| compound | space group | functional | elastic constant C<sub>11</sub> [GPa] |
|---|---|---|---|
| Mg<sub>4</sub>Pd<sub>3</sub> | R-3 | ML-DFT-r2SCAN | 147 |
| Ca<sub>2</sub>Ir<sub>3</sub>Pt | R-3m | ML-DFT-r2SCAN | 275 |
| LaSeV<sub>11</sub> | C2/m | ML-DFT-r2SCAN | 187 |
| LaScCu2O4 | P1 | ML-r2SCAN+rVV10 | 179 |
| TcNi | P4/nmm | ML-DFT-r2SCAN | 439 |
| Ti<sub>6</sub>RuSe<sub>2</sub> | P-62m | ML-DFT-r2SCAN | 241 |
| La5ZnSe4 | I4/mmm | ML-r2SCAN+rVV10 | 121 |
| Ba<sub>2</sub>GeSn<sub>2</sub>O<sub>8</sub> | C2/m | ML-DFT-r2SCAN | 166 |
| MgNi<sub>9</sub>O<sub>10</sub> | P-1 | ML-r2SCAN+U | 351 |
| La5DyIn7Fe | P3m1 | ML-DFT-r2SCAN | 90 |
| CaIr<sub>2</sub> | Fd-3m | ML-DFT-r2SCAN | 257 |
| TiH<sub>3</sub>EuO<sub>7</sub>S | P4<sub>3</sub> | ML-r2SCAN+rVV10 | 131 |